Machine-learning estimates, not calculations

We ran surrogate HSE06 hybrid DFT on Sn on Hf's site next to W on Hf's site in HfO2 [Pca21] and found that its association energy ((Sn_Hf–W_Hf)^{••} formed from Sn_Hf^{×} + W_Hf^{••}, positive means attraction) is 0.25 eV.